Estimates, from a fitted model

# ML-estimated band gap E_g [eV]; ML-estimated melting temperature [K]
K0.97Cu0.03N3 (I4/mcm) 3.89 583
Cs₂AgBi₀.₆Sb₀.₄Br₆ 2.15 812
Tm0.03RbCa0.97I1.5Br1.5 5.27 905
Ba5Dy4S7O4 3.11 1906
Gd2Ti2S2O4Te 0.85 1707
Sr1.85Cd0.15TiO3F2 (P4/nmm) 3.41 1636
H₀.₁₆Na₀.₈₄NiO₂ 0.70 1363
Rb0.3Cs0.7Lu7Se11 1.75 1921
Cs₂AgH₂I 3.82 671
CsZr₁.₃₄W₀.₆₆O₆ (Fd-3m) 3.60 1858
Co₀.₄BiPb₁.₆Se₂I₃ 1.17 800
Al₁.₈₈Be₃Ga₀.₁₂O₁₈Si₆ 8.82 1904
Bi₂Se₂.₅Te₀.₅ 0.28 961
LaSbSSe3 1.42 1138
Rb₄Ge(AsSe₃)₄ 1.62 720
TiCuTe₁.₉₂S₀.₀₈ (Pmna) 0.36 1207